Surrogate-model predictions (not simulated directly).

ML-HSE06 hybrid DFT gives cubic perovskite barium zirconium sulfide a predicted band gap of 1.26 eV.
ML-HSE06 hybrid DFT gives Cs2SrU2O7 in No. 139 a predicted band gap of 3.78 eV.
ML-HSE06 hybrid DFT gives TlPb2LaSnSe5 in No. 160 a predicted band gap of 1.02 eV.
ML-HSE06 hybrid DFT predicts that Ge4(CO3)Br6·H2O in No. 11 has a predicted band gap of 3.78 eV.